Estimates, from a fitted model

Each compound, then its ML-estimated melting temperature [K]
KCl₁₃: 240
W₀.₀₉S₀.₉₁: 510
ReAgS₄: 1000
Y₂Pt₁₇: 2100
Tm₂₆Ru₈Au₉: 1500
CsPd₂I₅: 690
Y2Pd3In5 (Ibam): 1400
RuSi₂: 1800
NCl₅: 220
Ta₃S₄ (#220): 1900
Zr₂Mn: 1500
K₉Nd₃Er₂S₂Cl₂₀: 950
Sr3Al2H12: 1000
ZrCo₂Ag: 1500
CaICl: 1000
CrPdGe: 1200